# Surrogate-model predictions for possibly hypothetical materials

Crystal & Functional & Remark & VBM of the film relative to the substrate [eV] \\
\hline
Pm-3m BaSnO3(100) on I4/mmm Ba2ZnN2(001) & ML-r2SCAN+rVV10 with HSE06 band edges & - & -2.06 \\
SrZnO$_2$ (001) [Pnma] with a CdBr$_2$ (0001) [P6$_3$mc] [4H polytype] overlayer, fit 2 & ML-r2SCAN+rVV10 with HSE06 band edges & - & -1.66 \\
Si$_3$Ge (210) [P-4m2] [diamond structure (310)] with a HfS$_2$ (0001) [P-3m1] overlayer & ML-r2SCAN+rVV10 with HSE06 band edges & - & -1.06 \\
Ca$_2$PI (0001) [R-3m] with a NaCl (100) [Fm-3m] overlayer & ML-r2SCAN+rVV10 with HSE06 band edges & - & -2.18 \\
PbS (110) [Fm-3m] with a Sr$_3$P$_2$O$_8$ (01-12) [R-3m] overlayer, fit 3 & ML-r2SCAN+rVV10 with HSE06 band edges & - & -3.17 \\
As$_2$Se$_3$ (010) [P2$_1$/c] with a SnO$_2$ (100) [P4$_2$/mnm] overlayer & ML-r2SCAN+rVV10 with HSE06 band edges & - & -2.75 \\
Bi$_2$Te$_2$S (0001) [R-3m] with an InF$_3$ (0001) [R-3c] overlayer & ML-r2SCAN+rVV10 with HSE06 band edges & - & -4.87 \\
PbF$_4$ (001) [I4/mmm] with a Ta$_2$O$_5$ (100) [C2/c] overlayer & ML-r2SCAN+rVV10 with HSE06 band edges & - & 2.55 \\
P63mc InN(10-10) on Cmc21 Zn2PN3(100) & ML-r2SCAN+rVV10 with HSE06 band edges & - & 0.32 \\
Si (110) [Fd-3m] with a Sr$_2$Nb$_2$O$_7$ (010) [Cmc2$_1$] overlayer, fit 4 & ML-r2SCAN+rVV10 with HSE06 band edges & - & -3.45 \\
MgBe$_2$N$_2$ (0001) [P-3m1] with an AgCoO$_2$ (0001) [P6$_3$/mmc] overlayer & ML-r2SCAN+rVV10 with HSE06 band edges & - & 1.17 \\
BaSe (100) [Fm-3m] with a GeO$_2$ (100) [P4$_2$/mnm] overlayer & ML-r2SCAN+rVV10 with HSE06 band edges & - & -2.95 \\
RuS$_2$ (100) [Pa-3] with a MgRh$_2$O$_4$ (100) [Fd-3m] overlayer & ML-r2SCAN+rVV10 with HSE06 band edges & - & 0.05 \\
Pnma LaCrO3(100) on Cmc21 Al4CO4(010) & ML-r2SCAN+rVV10 with HSE06 band edges & - & 0.58 \\
SiO$_2$ (10-10) [P3$_2$21] with a Cu$_2$GeS$_3$ (010) [Cc] overlayer & ML-r2SCAN+rVV10 with HSE06 band edges & - & 3.74 \\
Dy$_2$O$_2$Te (103) [I4/mmm] with a SrMg$_2$Sb$_2$ (0001) [P-3m1] overlayer & ML-r2SCAN+rVV10 with HSE06 band edges & 4f levels left out & 0.79 \\